The following values are all machine-learning estimates of the named functional's results, rather than calculations or measurements. Some random noise has been added.

The short answer is that the ML-estimated r2SCAN+rVV10 relaxed adhesion energy (work per area to split the interface, minimized over which surface keeps the impurity) for an overlayer of Co (0001) on rutile-structured TiO2 (101) with 1.1e15 Mn atoms per square centimetre at the buried interface (remark: this method failed a lab check: a work of adhesion's change between two substrates) is about 1.76 J m-2.
The short answer is that the ML-estimated hybrid DFT (HSE06) association energy (neutral defects, positive means attraction) for the Pd_{Mo}–Mn_{Mo} center in 2H-molybdenum disulphide (P63/mmc, #194) is 0.96 eV.
As for a substitutional P impurity at the S site next to a Co interstitial defect (P_S–Co_i) in 2H-WS2, the E_bind (neutral pair from neutral constituents, isolated defects minus complex) with ML-estimated hybrid DFT (HSE06) comes out at 1.82 eV.
The ML-estimated r2SCAN+rVV10 number for the work of separation after relaxation of Al (001) on TaSi2 (11-21) with N at 0.73 monolayer coverage where the two meet (remark: this method has passed no lab check, and failed one on pairs that react) is 1.7 J m-2.
For interstitial Cr at the SiGe (001) face beneath a layer of NbRh3 (remark: an idealized interface), the bulk-to-interface segregation energy expected from ML-estimated DFT (r2SCAN) is -1.8 eV.
ML-estimated hybrid DFT (HSE06) binding energy for neutral defects (positive = bound) for the Cu–Sb complex (Cu_Ge–Sb_Ge) in diamond-cubic Ge: about 1.2 eV.
For the PtIn2/Si (001) interface with a single Ni interstitial (remark: an idealized interface), we find the ML-estimated DFT (r2SCAN) segregation energy (energy change on moving the dopant from inside the semiconductor to its most stable interface site) to be -1.2 eV.
The predicted relaxed work of separation for Ta (110)/MgAl2O4 (001) with a sheet density of 7.7e14 N atoms per cm² between film and substrate (remark: this method failed a lab check: a work of adhesion's change between two substrates), using ML-estimated r2SCAN+rVV10, is 1.0 J m-2.
Note on an As-site vacancy neighboring Mo at an interstitial site in GaAs: binding energy (positive if they attract) (between neutral defects) with ML-estimated hybrid DFT (HSE06) is 1.95 eV.
Applied to a F dopant on a S site adjacent to a Na interstitial defect in zinc-blende ZnS, ML-estimated hybrid DFT (HSE06) gives the binding energy of the complex (positive if bound) for neutral defects as 1.1 eV.
[ML-estimated hybrid DFT (HSE06)] The binding energy (positive if they attract) (between neutral defects) for Hf on Si's site next to Na on Si's site in diamond cubic Si (Fd-3m) is 2.83 eV.
